Surrogate-model predictions

Nb2AlC(0001) [P63/mmc] covered by CaTi2O4(001) [Cmcm]; ML-predicted r²SCAN+rVV10; work of separation: 2.63 J/m²
SrCaSi(101) [Pnma] covered by CoB(001) [Pnma]; ML-predicted r²SCAN+rVV10 (remark: this method failed a lab check: work of separation); work of separation: 2.65 J/m²
HgIn(10-14) [R-3m] covered by SrHg(110) [Pm-3m]; ML-predicted r²SCAN+rVV10; work of separation: 1.42 J/m²
Nb2GaC(0001) [P63/mmc] covered by Mg(0001) [P63/mmc]; ML-predicted r²SCAN+rVV10; work of separation: 3.29 J/m²
ScNbO4(010) [P2/c] covered by Nb(110) [Im-3m]; ML-predicted r²SCAN+rVV10 (remark: this method failed a lab check: work of separation); work of separation: 2.13 J/m²
SrAl4O7(100) [C2/c] covered by Ti5Se4(110) [I4/m]; ML-predicted r²SCAN+rVV10 (remark: this method failed a lab check: work of separation); work of separation: 0.65 J/m²
Fm-3m La(111) on P63/mmc Dy(10-11); ML-predicted r²SCAN+rVV10; work of separation: 1.91 J/m²
Pnma YScO3(110) on P63mc GaN(0001)A; ML-predicted r²SCAN+rVV10; work of separation: 1.88 J/m²
Fd-3m HfW2(111) on Im-3m Mo(110); ML-predicted r²SCAN+rVV10; work of separation: 6.15 J/m²
YB12(110) [Fm-3m] covered by W2B(101) [I4/mcm]; ML-predicted r²SCAN+rVV10; work of separation: 4.94 J/m²
P4/mmm MnAl(201) on Pm-3m YPt3(100); ML-predicted r²SCAN+rVV10; work of separation: 4.23 J/m²
LaGaO3(100) [Pnma] covered by RhTe(10-10) [P63/mmc]; ML-predicted r²SCAN+rVV10 (remark: this method failed a lab check: work of separation); work of separation: 0.43 J/m²
Sr2Ru3O10(100) [C2/m] covered by TaIr3(111) [Pm-3m]; ML-predicted r²SCAN+rVV10; work of separation: 2.1 J/m²
Fm-3m Rh(111) on Fd-3m Ge(100); ML-predicted r²SCAN+rVV10 (remark: this method failed a lab check: work of separation); work of separation: 3.02 J/m²
CaAg(010) [Cmcm] covered by ScNi2(111) [Fd-3m]; ML-predicted r²SCAN+rVV10; work of separation: 2.44 J/m²
P6/mmm NbAu2(11-20) on F-43m GaAs(111)B; ML-predicted r²SCAN+rVV10 (remark: this method failed a lab check: work of separation); work of separation: 2.11 J/m²
YNiBi(110) [F-43m] covered by PdCu3(110) [Pm-3m]; ML-predicted r²SCAN+rVV10 (remark: this method failed a lab check: work of separation); work of separation: 2.67 J/m²
W(110) [Im-3m] covered by TaAs2(10-1) [C2/m]; ML-predicted r²SCAN+rVV10; work of separation: 3.09 J/m²
MnF2(110) [P42/mnm] covered by TaSi2(10-10) [P6422]; ML-predicted r²SCAN+rVV10 (remark: this method failed a lab check: work of separation); work of separation: 1.51 J/m²
RbCl(100) [Fm-3m] covered by CuBS2(101) [I-42d]; ML-predicted r²SCAN+rVV10; work of separation: 0.46 J/m²
Pm-3m SmRh(100) on Fm-3m TiN(100); ML-predicted r²SCAN+rVV10; work of separation: 2.62 J/m²
Si2N2O(110) [Cmc21] covered by HfSi(210) [Pnma]; ML-predicted r²SCAN+rVV10 (remark: this method failed a lab check: work of separation); work of separation: 2.07 J/m²
PtSi(100) [Pnma] covered by TbZn(110) [Pm-3m]; ML-predicted r²SCAN+rVV10; work of separation: 3.08 J/m²
MgPd(110) [Pm-3m] covered by Cu(110) [Fm-3m]; ML-predicted r²SCAN+rVV10; work of separation: 2.85 J/m²